Read every value below as a machine-learned estimate of what the stated method would give, not as a calculation or measurement. Some random noise has been added.

Applied to Au(111) on Nb-ended aluminium diboride-type NbB2(0001) with C at a coverage of 1/2 ML between them (remark: not checked against measurements), ML-predicted r2SCAN gives the relaxed film-substrate work of separation as about 2.3 J/m².
ML-predicted r2SCAN+rVV10 relaxed work of separation (impurity left on the energetically preferred surface) for Ta(110) deposited over a sheet density of 6.4e14 C atoms per cm² on rhombohedral oxyfluoride-type YOF(0001) (remark: this method failed a lab check: a work of adhesion's change between two substrates): about 0.4 J/m².
The film-substrate work of separation (including relaxation, with the impurity remaining on the surface where it is more stable) for an interface holding F at 0.80 monolayer coverage between Ta(110) and HfO2(001) (tetragonal zirconia structure) (remark: this method failed a lab check: a work of adhesion's change between two substrates), according to ML-predicted r2SCAN+rVV10, is about 1.0 J/m2.
Property: relaxed separation work; system: the Ir(111)/Al2O3(01-12) (corundum structure) junction incorporating 0.13 ML of O (remark: not checked against measurements); ML-predicted r2SCAN value: about 0.68 J/m2.
Next is ZnO(10-10) (wurtzite structure) covered first with 2.6 Cr atoms per square nanometre and then with Sn(100) (remark: this method failed a lab check: a work of adhesion's change between two substrates), where ML-predicted r2SCAN+rVV10 puts the interfacial work of separation (both surfaces relaxed, impurity retained by the one that binds it more strongly) at about 1.3 J/m².
Estimated film-substrate work of separation (including relaxation, with the impurity remaining on the surface where it is more stable) for a layer of Mg(0001) on a substrate of YSi(010) (CrB structure) with Cl at a coverage of 1.09 ML sandwiched between them (remark: this method has passed no lab check, and failed one on pairs that react) (ML-predicted r2SCAN+rVV10): about 1.09 J/m².
ML-predicted r2SCAN work of separation (relaxed separated slabs minus the joined interface, per unit area, with the impurity on its preferred side) for the TiN(001)/MnP-type NiGe(111) junction incorporating a sheet density of 6.1e14 Mn atoms per cm² (remark: not checked against measurements): about 2.3 J/m².
The ML-predicted r2SCAN+rVV10 impurity-modified work of separation for the In(101)/Al2O3(0001) (corundum structure) interface after the addition of 6.4 atoms of S per square nanometre (remark: this method failed a lab check: a work of adhesion's change between two substrates) is 1.3 J/m2.
The ML-predicted r2SCAN value of the relaxed separation energy per unit area for the Rh(001)-on-ZnAl2O4(001) (spinel structure) interface carrying 9.2e14 atoms/cm² of Mn (remark: not checked against measurements) is about 1.8 J/m².
The entry for the Sn(100)/β-silicon nitride-type Si3N4(0001) stack with C at 5.3 atoms per nm² between the layers (remark: not checked against measurements) records the ML-predicted r2SCAN film-substrate work of separation (including relaxation, with the impurity remaining on the surface where it is more stable) as about 0.59 J/m².
What does ML-predicted r2SCAN+rVV10 give for the relaxed work of separation (impurity left on the energetically preferred surface) of In(101)/TaN-ended Ta2N(-12-11) (ε-Fe2N structure) with O at a coverage of 1/3 ML between film and substrate (remark: this method has passed no lab check, and failed one on pairs that react)? 1.6 J/m².
For wurtzite-type ZnO(10-10) coated with Li(110), with an amount of C equivalent to 0.25 ML at the boundary (remark: this method failed a lab check: a work of adhesion's change between two substrates), the relaxed work of separation at the ML-predicted r2SCAN+rVV10 level of theory is 2.0 J/m².
Using ML-predicted r2SCAN+rVV10, we find that the work of separation (relaxed, with the impurity staying on whichever surface gives the lower energy) for W(110) on B-ended aluminium diboride-type HfB2(0001) with C at 5.9 atoms per nm² trapped beneath the film (remark: this method has passed no lab check, and failed one on pairs that react) is about 3.8 J/m².
The predicted film-substrate work of separation (including relaxation, with the impurity remaining on the surface where it is more stable) for Rh(111)/Sr-ended SrHfO3(101) (orthorhombic perovskite structure) with 9.0e14 B atoms per square centimetre between film and substrate (remark: this method failed a lab check: a work of adhesion's change between two substrates), using ML-predicted r2SCAN+rVV10, is about 2.57 J/m2.
According to ML-predicted r2SCAN+rVV10, the relaxed interfacial work of separation for the Pt(001)/fluorite-type SrF2(111) boundary decorated with F at a dose of 8.7e14 cm^-2 (remark: this method failed a lab check: a work of adhesion's change between two substrates) equals 0.7 J/m².
The value we adopt for the ML-predicted r2SCAN relaxed work of separation (cost per unit area of detaching the film, with the impurity on the more favourable face) of Fe(110) in contact with caesium chloride-type RuSi(110) across an interface containing 2.8 atoms/nm² of F (remark: not checked against measurements) is about 2.9 J/m².
ML-predicted r2SCAN+rVV10 predicts the relaxed separation work (lower of the values for leaving the impurity on the film or on the substrate) for Sn(100) on LiTaO3(10-10) (lithium niobate structure) with an amount of B equivalent to 1/3 ML trapped beneath the film (remark: this method failed a lab check: a work of adhesion's change between two substrates) to be about 0.2 J/m2.
